Estimated by a model fitted to DFT

rutile RuO2(101) on cubic Cu3Au(111) | ML-predicted r²SCAN+rVV10 | interfacial work of separation 1.83 J/m²
Fm-3m YPo(100) on Fm-3m Cu(100) | ML-predicted r²SCAN+rVV10 | interfacial work of separation 1.62 J/m²
tetragonal MnIr(110) on orthorhombic Ni2Ge(100) | ML-predicted r²SCAN+rVV10 | interfacial work of separation 3.85 J/m²
hexagonal NiAs(10-11) on orthorhombic SiSe2(110) | ML-predicted r²SCAN+rVV10 (remark: this method failed a lab check: work of separation) | interfacial work of separation 0.69 J/m²
R-3c Ni3C(01-12) on Pnma YAlO3(110) | ML-predicted r²SCAN+rVV10 (remark: this method failed a lab check: work of separation) | interfacial work of separation 1.76 J/m²
hexagonal Ti(0001) on tetragonal CuAl2(110) | ML-predicted r²SCAN+rVV10 | interfacial work of separation 3.59 J/m²
fcc Th(100) on δ-NbN(100) | ML-predicted r²SCAN+rVV10 | interfacial work of separation 2.63 J/m²
cubic LaPd3(110) on tetragonal CuInSe2(101) | ML-predicted r²SCAN+rVV10 (remark: this method failed a lab check: work of separation) | interfacial work of separation 1.94 J/m²